# Machine-learning estimates for real and hypothetical materials

amorphous C69Mg31 oxide; ML-r²SCAN+rVV10 (remark: a learned potential made the glass); energy of formation -2.44 eV atom⁻¹
amorphous HfAlON (21.2 at.% Hf, 18.8 at.% Al, 39 at.% O and 21 at.% N); ML-r²SCAN+rVV10 (remark: a learned potential made the glass); energy of formation -2.76 eV atom⁻¹